Estimates, from a fitted model

For each compound: ML-estimated heat of formation [eV/atom]; ML-estimated Debye temperature [K]; ML-estimated mean atomic volume [Å³]; ML-estimated linear thermal expansion coefficient [10⁻⁶/K]; ML-estimated Youngs modulus [GPa]
EuCu3 -0.11 225 18.22 19 71
monoclinic Hf6F4O2 (space group P21/c) -2.5 320 14.36 10 180
MgH4(AlO)2 -1.5 682 9.86 10 110
orthorhombic BiSe0.1S0.9I (space group Pnma) -0.40 136 30.2 22 30
LiCaI3 -1.7 152 34.4 38 23
HoLa3 -0.06 147 35.1 8 42
CaSmBiAs -1.2 202 28.0 14 72
Si2P -0.18 500 19.50 5.0 110